Estimated by a model fitted to DFT

Within estimated r²SCAN+rVV10, a film of Se(10-10) (P3₁21) on SrAu₂O₄(110) (I4₁/a) is found to have a work of separation per unit area of 1.73 J/m^2.